These calculated values have been blurred a little, so none is exact

approximate HSE06 run on α-Al2O3, complex of La substituting for Al and the O vacancy finished: ε(-1/-2) − E_V = 7.9 eV